Approximate values from a learned model for real and hypothetical materials (not first-principles results):

[ML-r2SCAN] Ni₂Si/H-terminated diamond(001) contact: specific interface energy γ_i = 2.2 J/m2
[ML-r2SCAN] Y5Si3 on AlGaN2(000-1): specific interface energy γ_i = 0.3 J/m2
[ML-r2SCAN] ZrNi₂Ga/CdS(0001) contact: specific interface energy γ_i = -0.8 J/m2
[ML-r2SCAN] NbS on Si(001), with segregated Ir: specific interface energy γ_i = 0.4 J/m2
[ML-r2SCAN] SrGe/ZnO(0001) contact: specific interface energy γ_i = -1.5 J/m2
[ML-r2SCAN] Ti2AlC on CdTe(001): specific interface energy γ_i = -0.2 J/m2
[ML-r2SCAN] Nb₄N₅/ZnS(110) contact: specific interface energy γ_i = 1.5 J/m2
[ML-r2SCAN] ScRh3 on BP(110): specific interface energy γ_i = 0.6 J/m2
[ML-r2SCAN] MoNi₄/ZnSe(110) contact: specific interface energy γ_i = 1.4 J/m2
[ML-r2SCAN] ScPd₂Ga/InP(001) contact: specific interface energy γ_i = 0.2 J/m2
[ML-r2SCAN] W/CdS(101̄0) contact: specific interface energy γ_i = 1.6 J/m2
[ML-r2SCAN] CoAl/Cd₂SeTe(001) contact: specific interface energy γ_i = 1.2 J/m2
[ML-r2SCAN] PtBi/InGaAs₂(110) contact: specific interface energy γ_i = 0.5 J/m2
[ML-r2SCAN] Sr₅Si₃/GaN(101̄0) contact: specific interface energy γ_i = 0.7 J/m2
[ML-r2SCAN] AuPb₂/AlGaN₂(0001) contact: specific interface energy γ_i = 1.5 J/m2
[ML-r2SCAN] TiAl/H-terminated diamond(111) contact: specific interface energy γ_i = 0.8 J/m2
[ML-r2SCAN] TiSi₂/GaN(101̄0) contact: specific interface energy γ_i = 1.2 J/m2
[ML-r2SCAN] CaGe/O-terminated diamond(111) contact: specific interface energy γ_i = -5.2 J/m2
[ML-r2SCAN] ZrCr2 on Ge(001): specific interface energy γ_i = -0.1 J/m2
[ML-r2SCAN] InP3 on ZnO(10-10): specific interface energy γ_i = 0.9 J/m2
[ML-r2SCAN] NbRh₃/AlP(001) contact: specific interface energy γ_i = 0.5 J/m2
[ML-r2SCAN] YNi5 on Cd2SeTe(001): specific interface energy γ_i = 0.1 J/m2
[ML-r2SCAN] Co₂B/GaN(0001) contact: specific interface energy γ_i = 2.5 J/m2
[ML-r2SCAN] Tl/AlGaSb₂(110) contact: specific interface energy γ_i = 0.5 J/m2